Values estimated by a neural network for materials that may not exist.

When PbReO4I (space group Pmn21) is calculated with ML-DFT-r2SCAN, the phonon zero-point energy EZP is 55.1 meV/atom.
We ran ML-DFT-r2SCAN on SrCuF4 (space group #140) and found that its phonon zero-point energy EZP is 45.6 meV/atom.
When Ca3TeS2 (space group #71) is calculated with ML-r2SCAN+rVV10, the phonon zero-point energy EZP is 32.0 meV/atom.
When Hf2B4PdO12 (space group #4) is calculated with ML-DFT-r2SCAN, the phonon zero-point energy EZP is 103 meV/atom.
We ran ML-DFT-r2SCAN on Na6ZnSi2 (space group #12) and found that its phonon zero-point energy EZP is 26.7 meV/atom.
When germanium diphosphide (space group #62) is calculated with ML-r2SCAN+rVV10, the phonon zero-point energy EZP is 47.7 meV/atom.
When Sc4Se3S3 (space group P21212) is calculated with ML-r2SCAN+rVV10, the phonon zero-point energy EZP is 36.5 meV/atom.
We ran ML-r2SCAN+U on Sr3CaPr8Ni4O20 (space group #71) and found that its phonon zero-point energy EZP is 50.9 meV/atom.
When CuRuF6 (space group #148) is calculated with ML-DFT-r2SCAN, the phonon zero-point energy EZP is 54.0 meV/atom.
We ran ML-DFT-r2SCAN on Na4Ga3Ge3O12(BH4) sodalite and found that its phonon zero-point energy EZP is 96 meV/atom.
We ran ML-r2SCAN+rVV10 on MgGa2Sb2Te (space group P3m1) and found that its phonon zero-point energy EZP is 27.8 meV/atom.
When MgPt5Ge (space group P4/mmm) is calculated with ML-DFT-r2SCAN, the phonon zero-point energy EZP is 26.6 meV/atom.
We ran ML-DFT-r2SCAN on LiCa3TaO6 (space group #167) and found that its phonon zero-point energy EZP is 58.1 meV/atom.
When Sr2GdLi2SeO8 (space group #127) is calculated with ML-DFT-r2SCAN, the phonon zero-point energy EZP is 62.1 meV/atom.
When Ca2LuTeO6F3 (space group C2/m) is calculated with ML-DFT-r2SCAN, the phonon zero-point energy EZP is 61.1 meV/atom.
We ran ML-DFT-r2SCAN on RbK(NO3)2 (space group #15) and found that its phonon zero-point energy EZP is 89 meV/atom.